Approximate values from a learned model for known or invented materials (not calculations)

Within ML-HSE06+SOC, the interface of Al$_x$Ga$_{1-x}$Sb (x = 0.1875) with In$_{0.3125}$Al$_{0.3125}$Ga$_{0.375}$As on a (001) GaAs substrate (remark: this method failed a lab check) is found to have a barrier height for electrons going from Al$_{0.1875}$Ga$_{0.8125}$Sb to In$_{0.3125}$Al$_{0.3125}$Ga$_{0.375}$As of -0.13 eV.
amorphous Si$_{0.49}$Y$_{0.33}$Al$_{0.18}$O$_{1.269}$N$_{0.317}$ was studied in ML-r²SCAN+rVV10 (remark: a learned potential made the glass), where its formation energy relative to the pure elements equals -2.92 eV/atom.
Within ML-HSE06+SOC, the interface of Hg$_{0.5625}$Cd$_{0.4375}$S$_{0.625}$Se$_{0.375}$ with GaSb on a (001) InP substrate (remark: this method failed a lab check) is found to have a barrier height for holes going from Hg$_{0.5625}$Cd$_{0.4375}$S$_{0.625}$Se$_{0.375}$ to GaSb of -1.35 eV.
Ba3PuO6 (P21/c) was studied in ML-HSE06 with spin-orbit coupling where it matters, over all directions, where its CBM effective mass equals 19.9 m₀.
hexagonal chromium nitride (Cr$_2$N) (P6$_3$/mmc) was studied in ML-DFT (r2SCAN), where its α$_V$/3 at 300 K equals 7.9 ×10⁻⁶ K⁻¹.
Within ML-r²SCAN+rVV10, tetragonal Cs$_4$K$_2$La$_3$Te$_{12}$Y$_3$ (P4$_2$/mmc) is found to have a m$_h$ of 0.75 m₀.
tetragonal K$_2$OP$_2$Sc$_2$ (I4/mmm) was studied in ML-DFT (r2SCAN), where its m$_h$ equals 0.54 m₀.
the interface of InP with In$_{0.5}$Al$_{0.5}$As$_{0.875}$Sb$_{0.125}$ on a (001) GaAs substrate was studied in ML-HSE06+SOC (remark: this method failed a lab check), where its barrier height for electrons going from InP to In$_{0.5}$Al$_{0.5}$As$_{0.875}$Sb$_{0.125}$ equals 0.23 eV.
Within ML-r²SCAN+rVV10, from the Fermi surface, monoclinic HSeZr (Cm) is found to have an average Drude plasma frequency of 0.85 eV.
Within ML-HSE06+SOC, the interface of In$_{0.875}$Al$_{0.125}$As$_{0.1875}$P$_{0.8125}$ with GaAs on a (001) Zn$_{0.375}$Cd$_{0.625}$Se substrate (remark: this method failed a lab check) is found to have a barrier height for holes going from In$_{0.875}$Al$_{0.125}$As$_{0.1875}$P$_{0.8125}$ to GaAs of -0.54 eV.
Within ML-r²SCAN+rVV10 with HSE06 band edges, a V$_\text{Ba}$ center in trigonal barium calcium sulfide (Ba$_2$CaS$_3$) (P$\bar{3}$m1) (in the growth environment that most promotes this defect) (remark: further charges may be stable) is found to have a defect formation energy at mid-gap of 1.20 eV.
Within ML-r²SCAN+rVV10, amorphous Ta$_5$Te$_1$As$_3$Se$_{91}$ (remark: a learned potential made the glass) is found to have a density ρ of 4.40 g/cm^3.